Rough figures, taken from calculations and perturbed at random.

Turning to the Te_Sb-Ga_Sb associate in gallium(III) antimonide (remark: Ga_Sb(0) may not be converged), the approximate HSE06 hybrid DFT Eb for neutral pair from neutral constituents (positive = bound) amounts to 0.53 eV.
The predicted Eb for neutral pair from neutral constituents (positive = bound) for the N_O-Hf_Zr associate in monoclinic zirconium oxide, using approximate HSE06 hybrid DFT, is about 0.33 eV.
Result for the H_i-Be_Ga associate in gallium(III) arsenide, approximate HSE06 hybrid DFT level, Eb for neutral pair from neutral constituents (positive = bound): about 2.34 eV.
The predicted Eb for neutral pair from neutral constituents (positive = bound) for the H_i-Y_Al associate in α-aluminium oxide (R-3c), using approximate HSE06 hybrid DFT, is -0.18 eV.
According to approximate HSE06 hybrid DFT, the Eb for neutral pair from neutral constituents (positive = bound) for the Sb_Ge-N_Ge associate in germanium equals about 1.8 eV.
We consider the Zr_Sc-N_O associate in C-type scandium(III) oxide, for which the approximate HSE06 hybrid DFT Eb for neutral pair from neutral constituents (positive = bound) is about 3.37 eV.
When Al on Si's site next to P on Si's site in ZrSiO4 (I41/amd) is treated with approximate HSE06 hybrid DFT, the Eb for neutral pair from neutral constituents (positive = bound) is 5.84 eV.
Approximate HSE06 hybrid DFT puts the Eb for neutral pair from neutral constituents (positive = bound) for Sn on Hf's site next to interstitial N in monoclinic HfO2 (P21/c) (remark: N_i can rearrange into a lower defect) at -0.17 eV.
